A fitted model's guesses for possibly hypothetical materials.

Calculations on Ba4Zn5Mo2Rh9 in P-3m1 with ML-r2SCAN meta-GGA yield a rms Fermi velocity of 2.78 ×10⁵ m/s.

With ML-r2SCAN+rVV10, we obtain for Y4SbTe3 in Cmmm a rms Fermi velocity of 6.81 ×10⁵ m/s.

With ML-r2SCAN meta-GGA, we obtain for Y3Mg2Zn2 in Im-3m a rms Fermi velocity of 3.22 ×10⁵ m/s.

Calculations on Mg2Ge3Al in R-3m with ML-r2SCAN meta-GGA yield a rms Fermi velocity of 9.3 ×10⁵ m/s.

Calculations on La3ScTe4 in Cmmm with ML-r2SCAN+rVV10 yield a rms Fermi velocity of 5.83 ×10⁵ m/s.

Calculations on La4Ta13Ga12Fe2W3 in R3m with ML-r2SCAN meta-GGA yield a rms Fermi velocity of 2.07 ×10⁵ m/s.

With ML-r2SCAN meta-GGA, we obtain for the palladium rhodium silicide Pd2RhSi in Amm2 a rms Fermi velocity of 4.18 ×10⁵ m/s.

With ML-r2SCAN meta-GGA, we obtain for the strontium copper plutonium nitride SrCuPu2N4 in Cmcm a rms Fermi velocity of 1.67 ×10⁵ m/s.

With ML-r2SCAN meta-GGA, we obtain for Y3In8Ge3N in P-31m a rms Fermi velocity of 6.35 ×10⁵ m/s.

With ML-r2SCAN meta-GGA, we obtain for Ti3BeB5 in R32 a rms Fermi velocity of 5.74 ×10⁵ m/s.

With ML-r2SCAN meta-GGA, we obtain for PdPt7Ba2Sb2 in I4/mmm a rms Fermi velocity of 4.20 ×10⁵ m/s.

Calculations on the hafnium tin sulfide Hf4SnS8 in R-3m with ML-r2SCAN meta-GGA yield a rms Fermi velocity of 4.72 ×10⁵ m/s.

Calculations on Mg3Rh2AuIn3 intermetallic in P-62m with ML-r2SCAN meta-GGA yield a rms Fermi velocity of 6.12 ×10⁵ m/s.

With ML-r2SCAN meta-GGA, we obtain for Ca3In3SiPdRh2 in P2_1/m a rms Fermi velocity of 4.65 ×10⁵ m/s.

With ML-r2SCAN meta-GGA, we obtain for In6Si2SnSb4P2 in P4mm a rms Fermi velocity of 5.31 ×10⁵ m/s.

Calculations on Sr21FeCu21Ni9 intermetallic in P1 with ML-r2SCAN meta-GGA yield a rms Fermi velocity of 2.55 ×10⁵ m/s.

With ML-r2SCAN meta-GGA, we obtain for Al5Fe8NiPd2 intermetallic in P2_1/m a rms Fermi velocity of 4.45 ×10⁵ m/s.

Calculations on Y3InCo9Ni3 in C2/m with ML-r2SCAN meta-GGA yield a rms Fermi velocity of 2.51 ×10⁵ m/s.

With ML-r2SCAN meta-GGA, we obtain for P3Ni4Al7 in C2/m a rms Fermi velocity of 5.28 ×10⁵ m/s.

With ML-r2SCAN meta-GGA, we obtain for Mg5AlSn4 intermetallic in P4/mmm a rms Fermi velocity of 13.9 ×10⁵ m/s.

With ML-r2SCAN meta-GGA, we obtain for Ta6W2Mo intermetallic in C2/m a rms Fermi velocity of 5.18 ×10⁵ m/s.

With ML-r2SCAN meta-GGA, we obtain for Sc4Co in Pm-3m a rms Fermi velocity of 2.27 ×10⁵ m/s.

With ML-r2SCAN meta-GGA, we obtain for the zirconium aluminum phosphide Zr5AlP2 in Immm a rms Fermi velocity of 3.22 ×10⁵ m/s.

Calculations on SrPt2O4 in P-6m2 with ML-r2SCAN meta-GGA yield a rms Fermi velocity of 3.04 ×10⁵ m/s.

Calculations on HfZrTa7Cu10Ag7 in P4/m with ML-r2SCAN meta-GGA yield a rms Fermi velocity of 3.57 ×10⁵ m/s.

Calculations on Cu3SnS4 in Pmm2 with ML-r2SCAN+rVV10 yield a rms Fermi velocity of 3.39 ×10⁵ m/s.

Calculations on Ga2Pd3 intermetallic in I4/mmm with ML-r2SCAN meta-GGA yield a rms Fermi velocity of 8.5 ×10⁵ m/s.

Calculations on Ca2Pd7Zn4 intermetallic in P321 with ML-r2SCAN meta-GGA yield a rms Fermi velocity of 5.19 ×10⁵ m/s.

With ML-r2SCAN meta-GGA, we obtain for CuC6Zn5 in Cmmm a rms Fermi velocity of 6.26 ×10⁵ m/s.

With ML-r2SCAN meta-GGA, we obtain for Yb14CeEr3 in Cmmm a rms Fermi velocity of 1.81 ×10⁵ m/s.

Calculations on LaMg2Cu10 intermetallic in Fmmm with ML-r2SCAN meta-GGA yield a rms Fermi velocity of 5.01 ×10⁵ m/s.

Calculations on ordered NiTe1.5S0.5 in C2/m with ML-r2SCAN+rVV10 yield a rms Fermi velocity of 4.64 ×10⁵ m/s.